Estimates for ideal, clean interfaces

crystal; method; remark; ideal work of separation [J m-2]
SrSn(111) (Cmcm)/ScGe(111) (Cmcm) interface; ML-predicted r2SCAN+rVV10; -; 1.2
Pm-3m BaMoO3(100) on R-3 Pd20Te7(01-12); ML-predicted r2SCAN+rVV10; -; 1.5
VRh₃(110) (Pm3̄m)/ScNbO₄(110) (P2/c) interface; ML-predicted r2SCAN+rVV10; this method failed a lab check: work of separation; 2
Ni₃Sn₄(001) (C2/m)/Sr₂TiO₄(001) (I4/mmm) interface; ML-predicted r2SCAN+rVV10; this method failed a lab check: work of separation; 0.8